# Surrogate-model predictions for possibly hypothetical materials

## monolayer SnS2 on Ag(111)
ML-r2SCAN+rVV10 results
unrelaxed work of separation: 0.88 J/m²